# Values estimated by a neural network for real and hypothetical materials

With ML-r2SCAN+rVV10 with HSE06 band edges, we obtain for the trigonal MgCl<sub>2</sub>(0001)/perovskite CaSnO<sub>3</sub>(001) interface a valence band offset of MgCl<sub>2</sub> with respect to CaSnO<sub>3</sub> of -1.66 eV.
Calculations on Cs3La6In5Ge3Se3S21 (P1) with ML-HSE06 yield a predicted E<sub>g</sub> of 3.07 eV.
With ML-r2SCAN+D3, we obtain for a-As<sub>32</sub>Te<sub>9</sub>S<sub>59</sub> (remark: a learned potential made the glass) a predicted energy gap excluding band tails of 1.78 eV.
With ML-r2SCAN, we obtain for a-Ga<sub>36</sub>Y<sub>28</sub>Ti<sub>23</sub>Se<sub>13</sub> (remark: a learned potential made the glass) a total dielectric constant (electronic + ionic) of 17.2.
Calculations on a hydrogen interstitial defect in BaAgSb (No. 194) with ML-DD-RSH-CAM (remark: further charges may be stable) yield a (0/-1) acceptor level above the valence band of 0.00 eV.
With ML-r2SCAN+rVV10, we obtain for amorphous Cu47Hf39Si14 oxide (remark: a learned potential made the glass) a Young's modulus (Y) of 103 GPa.
With an ML model of a dielectric-dependent hybrid + SOC, we obtain for a PbSnO<sub>3</sub>/Ba<sub>0.5</sub>Pb<sub>0.5</sub>Zr<sub>0.75</sub>Ge<sub>0.25</sub>O<sub>3</sub> heterostructure, (001) orientation, at the in-plane lattice constant of PbSnO<sub>3</sub> (remark: this method failed a lab check) a conduction band offset of Ba<sub>0.5</sub>Pb<sub>0.5</sub>Zr<sub>0.75</sub>Ge<sub>0.25</sub>O<sub>3</sub> with respect to PbSnO<sub>3</sub> of 1.36 eV.
Calculations on a PdCu<sub>3</sub>/BP(001) Schottky junction with ML-r2SCAN with HSE06 band edges (remark: this method failed a lab check) yield a Φ<sub>Bn</sub> of 1.26 eV.
Calculations on As<sub>2</sub>SO<sub>6</sub> (2L) with ML-r2SCAN+rVV10 (remark: this method failed a lab check) yield a work of separation of 0.315 J m-2.
With ML-r2SCAN with HSE06's shift, we obtain for amorphous Sn66Ta24Al10 oxynitride with 16% N (remark: a learned potential made the glass; this method failed a lab check) a predicted optical band gap (Tauc) of 3.03 eV.
Calculations on substitutional aluminum on the germanium site in CdZnGe<sub>2</sub>P<sub>4</sub> (No. 82) with ML-HSE06 (remark: further charges may be stable) yield a (0/-1) acceptor level above the valence band of 0.03 eV.
With ML-PBEsol, we obtain for Ba<sub>3</sub>Fe<sub>3</sub>Cu<sub>3</sub>Ni<sub>4</sub>H<sub>4</sub> (No. 12) a ρ(300 K) of 70 uOhm cm.
With ML-r2SCAN, we obtain for V<sub>6</sub>IrSb (No. 200) a predicted E<sub>g</sub> of 0.00 eV.
Calculations on a hydrogen interstitial defect in Ag<sub>2</sub>SiSe<sub>2</sub>S (No. 36) (in the growth that favours it most) with ML-r2SCAN with HSE06 band edges (remark: further charges may be stable) yield a defect formation energy with E<sub>F</sub> halfway between the VBM and CBM of 1.41 eV.
Calculations on the (312) surface of MgZn2Al2 (I4/mmm) with ML-RPBE yield a hydrogen adsorption energy calculated with the RPBE functional of -0.02 eV.
With ML-r2SCAN+rVV10, we obtain for a-Mg<sub>42</sub>Ba<sub>12</sub>Se<sub>46</sub> (remark: a learned potential made the glass) a per-atom formation energy of -1.42 eV atom⁻¹.
With ML-r2SCAN+rVV10, we obtain for rhombohedral Ni<sub>3</sub>S<sub>2</sub>(10-11) with a hexagonal YGa<sub>2</sub>(10-11) overlayer, lattice match 3 (remark: this method failed a lab check) a work of separation of 1.83 J m-2.
With ML-HSE06, we obtain for the (0 0 1) surface of Zn<sub>2</sub>Sn<sub>2</sub>As<sub>3</sub>P (No. 5) (from the bulk band edges) an E<sub>vac</sub> − E<sub>VBM</sub> of 4.85 eV.
Calculations on In<sub>2</sub>IrRh<sub>4</sub>Ge (No. 123) with ML-r2SCAN yield a predicted E<sub>g</sub> of 0.00 eV.
Calculations on LiCaTa2PPb2O11 (Cmcm) with ML-r2SCAN yield a static k value of 54.8.
With ML-r2SCAN with HSE06 band edges, we obtain for a barium-on-selenium antisite defect in BaSc<sub>2</sub>Se<sub>4</sub> (No. 62) (in the growth that favours it most) (remark: further charges may be stable) a defect formation energy with E<sub>F</sub> halfway between the VBM and CBM of 2.96 eV.
With ML-r2SCAN, we obtain for Pr5Sc2Ru (I4/mcm) an incompressibility of 39.9 GPa.
Calculations on Sc<sub>3</sub>Zr<sub>6</sub>C<sub>8</sub> (No. 162) with ML-r2SCAN yield an incompressibility of 174 GPa.
Calculations on cubic ZnSe(100) with a trigonal CdAs<sub>2</sub>O<sub>6</sub>(10-12) overlayer with ML-r2SCAN+rVV10 (remark: this method failed a lab check) yield a work of separation of 0.86 J m-2.
With ML-r2SCAN, we obtain for the (102) surface of In2P3N7 (P-421m) a surface energy of 1.49 J m-2.
With ML-r2SCAN+rVV10, we obtain for Cs<sub>2</sub>AgAuCl<sub>6</sub> (No. 225) a bare plasma frequency ω<sub>pl</sub> of 1.92 eV.
With ML-r2SCAN+U, we obtain for Tm2MoWBr2O8 (P1) (remark: 4f levels left out) a predicted E<sub>g</sub> of 2.25 eV.
Calculations on Th<sub>3</sub>NpN<sub>6</sub> (No. 148) with ML-r2SCANh yield a ΔE<sub>f</sub> of -1.77 eV atom⁻¹.
Calculations on the (0001) surface of VW2C3 (P63/mmc) with ML-r2SCAN yield a WF of 3.70 eV.
Calculations on La<sub>8</sub>Pd<sub>9</sub>Se<sub>12</sub> (No. 122) with ML-r2SCAN yield an electron effective mass m* of 0.88 mₑ.
With ML-r2SCAN and PBEsol+U, we obtain for Sr<sub>2</sub>MnCrAsO<sub>3</sub> (No. 9) an electronic part of the relative permittivity (ε<sub>el</sub>) of 9.2.
With ML-r2SCAN+rVV10, we obtain for a-(SnO<sub>2</sub>)<sub>0.69</sub>(ZrO<sub>2</sub>)<sub>0.21</sub>(WO<sub>3</sub>)<sub>0.1</sub> (remark: a learned potential made the glass) a density of 6.35 g/cm3.